Zr3Sc2Co10Pd45 (space group R3m) / ML-r2SCAN / largest sphere-integrated spin magnetic moment: 2.42 μB
NdY2Co3As2P4 (space group P3m1) / ML-r2SCAN (remark: 4f moments left out) / largest sphere-integrated spin magnetic moment: 0.89 μB